ML estimates for possibly hypothetical materials (not simulated directly)

ML-r²SCAN run on (001)-oriented HfZr2N4 surface (space group C2/m, No. 12) finished: VBM depth below vacuum = 5.60 eV
ML-r²SCAN run on Ta6VAl (space group Pm-3), (312) surface finished: E_surf = 2.67 J m⁻²
ML-HSE06 run on NaCa2AgSb2 (space group Cc, No. 9) finished: estimated band gap = 1.02 eV
ML-r²SCAN run on TmWO4Cl (space group P-1, No. 2) finished: valence-band hole effective mass = 1.71 m0
ML-HSE06 run on C6H6AgAuO4 (space group Cmcm, No. 63) finished: ε_inf = 3.06
ML-r²SCAN+rVV10 run on BaBi4O6Cl2 (space group I4/mmm, No. 139) finished: compression modulus = 61 GPa
ML-r²SCAN+rVV10 with HSE06 band edges run on Ta (110)/SrF2 (111) finished: Schottky barrier to the conduction band = 2.54 eV
an ML model of a dielectric-dependent hybrid + spin-orbit coupling run on interface of LaScO3 with SrSnO3 grown on PrScO3(001) (remark: this method failed a lab check) finished: valence-band edge of LaScO3 above that of SrSnO3 = 0.65 eV
ML-HSE06 run on SrIn2Se4 (space group Fddd), Sn on In's site (remark: further charges may be stable) finished: (+1/0) level relative to the valence band maximum = 1.99 eV
ML-r²SCAN with HSE06 band edges run on NaCu5V2S8 (space group P-42m, No. 111), native sulfur interstitial (S_{i}) (remark: further charges may be stable) finished: (+1/0) level relative to the valence band maximum = 0.20 eV
ML-r²SCAN run on Y4W3O12 (space group P-1, No. 2) finished: ε_inf = 5.49
ML-r²SCAN+U+rVV10 run on Mn2Br3F (space group C2/m) finished: valence-band hole effective mass = 2.18 m0